compound, space group, method, predicted band gap Eg [eV]
Al2CaO4, Cmcm, ML-HSE06, 6.50
ordered Rb0.5K0.5BiO2, C2, ML-HSE06, 3.00
ordered Cs0.5K2Rb0.5YF6, Fmm2, ML-HSE06, 8.04
HgLuSbTe, P2221, ML-HSE06, 0.64
ordered Mg0.5Cd0.5S, Pna2_1, ML-G0W0 with spin-orbit coupling, 3.90
Ba5AlIr2B11, P21/m, ML-HSE06, 0.00
TiBe2Tl4Se3O15, P212121, ML-HSE06, 4.65
Cr3O16P4, Pc, ML-HSE06, 0.41
BaCs4O18P6, P31c, ML-G0W0 with spin-orbit coupling, 8.75
Ca6Cs6La4Rb9S30Y5, C2/m, ML-HSE06, 1.82
Ce2Rb2S6U, C2/m, ML-HSE06, 2.54
C13H12Cl3N3Zn, P-1, ML-HSE06, 3.54
SrAl6Si2, P4/mmm, ML-HSE06, 0.00
FePSe3S, C2/m, ML-HSE06, 1.49
Al2Ba4O7, P2_1/c, ML-HSE06, 5.34
AgMnP2Te6, C2, ML-HSE06, 0.00
AlCa2Fe3O8, Pmc2_1, ML-HSE06, 3.01
Ta2Zn3O4F8, P1, ML-HSE06, 5.88
RbTcO4, P21/c, ML-HSE06, 5.04
Ca33GeMn4O38, R3, ML-DD-RSH-CAM with spin-orbit coupling, 4.98
Bi2ClInS4, C2/m, ML-HSE06, 2.36
Zn2Ta3O5N3, Cmc21, ML-HSE06, 3.45
CrF4Li, P2_1/c, ML-HSE06, 5.26
Cd2F5Na, P3m1, ML-HSE06, 5.10